crystal; space group; system; functional; remark; result
single-layer GaS/As(0001) interface; -; -; ML-r2SCAN+rVV10; -; unrelaxed work of separation 0.22 J/m²
film of AgAl on a-Al2O3; -; -; ML-DFT-r2SCAN; "a learned potential made the glass; this method failed a lab check"; effective work function 3.75 eV
La4Mg7Si6; C2/m; silicon–lanthanum anti-site defect pair, charge: 0; ML-DFT-r2SCAN; -; energy to exchange two nearby atoms 4.02 eV
amorphous TiO2-SiO2 (molar ratio 73:27); -; -; ML-r2SCAN+rVV10; a learned potential made the glass; density 3.35 g/cm³
Er3CuSnS7; P63; W on Sn's site; ML-DFT-HSE06; "further charges may be stable; 4f levels left out"; transition level above valence band (+1/0) 1.23 eV
amorphous Ge11Si8Sb81; -; -; ML-r2SCAN+D3; a learned potential made the glass; formation energy 0.01 eV/atom
fluorite-type palladium dihydride(110) surface; -; -; ML-DFT-r2SCAN; -; surface energy 0.53 J/m²
amorphous TeO2-In2O3-SiO2-Al2O3 (molar ratio 57:14.5:21.8:6.7); -; -; ML-r2SCAN+rVV10; a learned potential made the glass; formation energy -1.83 eV/atom
R-3m Ba3V2O8(0001) on P63mc ZnO(10-10); -; -; ML-r2SCAN+rVV10 with HSE06 band edges; -; valence offset (film less substrate) -0.87 eV
Ag4MnGe2S7; Cc; -; ML-r2SCAN+rVV10; -; bulk modulus 58 GPa
amorphous Si40Y37Al23 oxide; -; -; ML-r2SCAN+rVV10; a learned potential made the glass; formation energy -3.37 eV/atom
Y2Sb4Al3Ge; R-3m; -; ML-DFT-r2SCAN; -; predicted band gap 0.00 eV
CsAl3Se5; P21/c; -; ML-r2SCAN+rVV10; -; predicted band gap 3.29 eV
GaBi2Cu2O4Se2(107) surface; I4/mmm; -; ML-DFT-r2SCAN; -; surface energy 0.55 J/m²
amorphous SiO2/HfO2 with an oxide layer of 50% Mg and 50% Sm; -; -; ML-DFT-r2SCAN; "a learned potential made the glass; this method failed a lab check; the HfO2 is largely crystalline"; threshold shift -0.430 V
LuAl2IO8; Cmmm; -; ML-DFT-r2SCAN; -; predicted band gap 2.20 eV
Pt(111) on TaN-ended Ta2N(−12−11) (ε-Fe2N structure); -; -; ML-r2SCAN+rVV10; this method failed a lab check; work of separation 5.07 J/m²
KPbRuCl6; C2; -; ML-DFT-HSE06; -; predicted band gap 1.77 eV
RbAlO2; Fd-3m; (100) surface; ML-DFT-r2SCAN; -; surface energy 1.14 J/m²
CaMg14FeO16; P4/mmm; neutral oxygen monovacancy, O-rich; ML-r2SCAN+U; -; formation energy 6.59 eV
hexagonal TiB2(0001)/monoclinic La2SiO5(010); -; -; ML-r2SCAN+rVV10 with HSE06 band edges; this method failed a lab check; electron barrier 2.01 eV
PbLu2S4; Pnma; -; ML-DFT-HSE06; -; formation energy -1.79 eV per atom
Sr3Al3Ge2SbO14; P321; silicon substitutional on antimony; ML-DFT-HSE06; further charges may be stable; transition level above valence band (+1/0) 0.83 eV
Cs2SiB4S9; C2; -; ML-DFT-r2SCAN; -; mean electron effective mass 1.56 electron masses